These calculated values have been blurred a little, so none is exact.

At the approximate HSE level, the highest solute-jump saddle-point energy Esp for vacancy-assisted diffusion of substitutional Zr on Al sites in Al2O3 (aluminum oxide) (R-3c, #167, corundum, q=-2) is 2.1 eV.
If approximate r²SCAN is used for vacancy-assisted diffusion of substitutional Cr on Ti sites in TiN (titanium nitride) (remark: The lowest form has the vacancy as far from the guest as the definition allows, so they may repel, and be kept together only by the definition), the resulting highest solute-jump saddle-point energy Esp is 3.0 eV.
At the approximate r²SCAN level, the highest solute-jump saddle-point energy Esp for Ti migration by the vacancy mechanism in GaP (F-43m, zinc-blende, on Ga's site, paired with a vacancy of Ga, charge -2) is about 0.80 eV.
We consider Re migration by the vacancy mechanism in Ni (Fm-3m, fcc, on Ni's site, paired with a vacancy of Ni), for which the approximate r²SCAN highest solute-jump saddle-point energy Esp is 1.7 eV.
